{"compound": "Ba2EuNbO6", "space_group": "No. 15", "system": "at 300 kelvin", "method": "ML-r2SCAN", "isotopically pure lattice thermal conductivity [W/(m K)]": 1.4}
{"compound": "Sr8Ca16Zn21Mo3Au32", "space_group": "No. 115", "method": "ML-r2SCAN", "plasma energy [eV]": 2.7}
{"compound": "Li3TcO4", "space_group": "No. 59", "system": "oxygen monovacancy (V_O)", "method": "ML-r2SCAN", "remark": "further charges may be stable", "trap level E_t − E_v (−1/0) [eV]": 2.2}
{"compound": "Fe50Co36B10Hf4 glass", "method": "ML-r2SCAN", "remark": "a learned potential made the glass", "density ρ [g/cm3]": 8.4}
{"compound": "In6Ga2Al", "space_group": "No. 8", "method": "ML-r2SCAN", "modulus of elasticity in shear [GPa]": 8}
{"compound": "Rh in Mo at 550 K", "method": "ML-r2SCAN", "free energy of grain boundary segregation [eV]": -1.3}
{"compound": "Mg3Ga10As12", "space_group": "P3m1", "system": "(11-20) surface", "method": "ML-r2SCAN+rVV10", "surface energy per unit area [J m⁻²]": 0.8}
{"compound": "Ca (001) coating on Hf-terminated SrHfO3 (010) (orthorhombic perovskite type)", "method": "ML-r2SCAN+rVV10", "remark": "this method failed a lab check", "W_sep [J m⁻²]": 1.5}
{"compound": "Re (10-10) contact to ML InSe", "method": "ML-r2SCAN+rVV10 with HSE06 band edges", "remark": "this method failed a lab check", "electron barrier height [eV]": 1.0}
{"compound": "La2MgMn12Ga24", "space_group": "No. 12", "method": "ML-r2SCAN", "predicted band gap [eV]": 0.0}
{"compound": "ordered ZnTe0.5S0.5 (110) surface", "space_group": "No. 122", "method": "ML-r2SCAN+rVV10", "valence band maximum below the vacuum level [eV]": 5.8}
{"compound": "cadmium diphosphide", "space_group": "No. 33", "system": "at 300 kelvin", "method": "ML-r2SCAN+rVV10", "isotopically pure lattice thermal conductivity [W/(m K)]": 9}
{"compound": "WIr on Si(111), with segregated Ir", "method": "ML-r2SCAN", "specific interface energy γ_i [J m⁻²]": -0.2}
{"compound": "copper thiocyanate", "space_group": "No. 160", "system": "bismuth atom occupying a sulfur lattice site (Bi_S)", "method": "ML-HSE06", "remark": "further charges may be stable", "trap level E_t − E_v (−1/0) [eV]": 1.3}
{"compound": "amorphous Ge25Ga12As5S58", "method": "ML-r2SCAN+rVV10", "remark": "a learned potential made the glass", "E_form [eV per atom]": -0.4}
{"compound": "amorphous Si41Al31La28 oxide", "method": "an ML model of a learned potential", "density ρ [g/cm3]": 3.7}
{"compound": "Rb2PtS2", "space_group": "No. 71", "method": "ML-r2SCAN+rVV10", "m_h [mₑ]": 1.5}
{"compound": "Ta3Sb/diamond (110) Schottky junction", "method": "ML-r2SCAN", "specific interface energy γ_i [J m⁻²]": 3.5}
{"compound": "F-43m BP(110) on Pmc21 InGaN2(110) [wurtzite (10-10)]", "method": "ML-r2SCAN+rVV10 with HSE06 band edges", "valence band offset E_v(BP) − E_v(InGaN2) [eV]": 1.1}
{"compound": "V2Sb", "space_group": "No. 129", "system": "Sb–V antisite pair, charge: 0", "method": "ML-r2SCAN+rVV10", "defect formation energy E_form of a closely spaced antisite pair [eV]": 3.1}
{"compound": "Ca3SnSe4", "space_group": "Cmmm", "system": "(021) surface", "method": "ML-r2SCAN", "valence band maximum below the vacuum level [eV]": 4.5}
{"compound": "Na3FeO4·3H2O", "space_group": "No. 146", "method": "ML-r2SCAN", "remark": "without LO-TO splitting", "top zone-centre optical mode [1/cm]": 3680}
{"compound": "Ca4Gd2O9", "space_group": "No. 165", "method": "ML-r2SCAN", "electron effective mass [mₑ]": 4}
{"compound": "ZrSiS contact to ML PbI2", "method": "ML-r2SCAN+rVV10 with HSE06 band edges", "remark": "this method failed a lab check", "electron barrier height [eV]": 0.6}